# Estimates from a network trained on simulations (not first-principles results)

* Eu1 Ge1 Pd2 Si1 (No. 139): ML-DFT (r2SCAN) interband ε2 (1 eV) 32